Within ML-DFT-HSE06, the SrLaGaTe$_{4}$(001) surface in P2$_{1}$/m, #11 (from the bulk band edges) is found to have an IP of 3.5 eV.
The (011) surface of Sb2Se2S in Pnma (from the bulk band edges) was studied in ML-DFT-HSE06, where its IP equals 5.7 eV.
The (001) surface of CoGa2O4 in Imma (from the bulk band edges) was studied in ML-DFT-HSE06, where its IP equals 8.5 eV.
Within ML-DFT-HSE06, the (100) surface plane of LaOF (lanthanum oxyfluoride) in Imm2, #44 (from the bulk band edges) is found to have an IP of 5.9 eV.
Within ML-DFT-HSE06, the RbSb$_{7}$(100) surface in Pbcm, #57 (from the bulk band edges) is found to have an IP of 4.2 eV.
the CaSm$_{2}$O$_{4}$(101) surface in P4$_{1}$22, #91 (from the bulk band edges) was studied in ML-DFT-r2SCAN (remark: 4f levels left out), where its IP equals 4.9 eV.
the BaTiNb$_{2}$O$_{8}$(001) surface in C2/m, #12 (from the bulk band edges) was studied in ML-DFT-r2SCAN, where its IP equals 5.2 eV.
The (0 0 1) face of GaCsSb4 in Pnma (from the bulk band edges) was studied in ML-DFT-r2SCAN, where its IP equals 3.6 eV.